Approximate values: calculated results with some random noise added.

If approximate r2SCAN is used for F migration by the interstitial mechanism in TiO2 (I41/amd, anatase, charge +1) (remark: At the highest saddle the closed shell isn't the lowest electronic state), the resulting upper-bound migration barrier for 3D percolation is 2.30 eV.
The approximate r2SCAN result for the upper-bound migration energy E<sub>m</sub> parallel to the (1 0 0) plane of Ti migration by the vacancy mechanism in HfO2 (P21/c, monoclinic, on Hf's site, paired with a vacancy of Hf, charge -4) is about 3.2 eV.
Modelling interstitial titanium diffusion in 4H-SiC (+2 charge state, unpaired electrons: 2) with approximate r2SCAN, one finds that the upper-bound migration barrier for 3D percolation is about 3.65 eV.
Method: approximate r2SCAN; property: upper-bound migration barrier for 3D percolation; structure: migration of the Se<sub>Si</sub>–Vac<sub>Si</sub> pair in 4H-SiC (-2 charge state); value: 6.15 eV.
In the case of B migration by the interstitial mechanism in LaAlO3 (R-3c, rhombohedral, charge +3), the upper-bound migration barrier for 3D percolation from approximate r2SCAN is about 1.7 eV.
Approximate r2SCAN puts the upper-bound migration energy E<sub>m</sub> parallel to the (0 1 0) plane for interstitial copper diffusion in polar orthorhombic HfO<sub>2</sub> (+1 charge state) at about 1.6 eV.
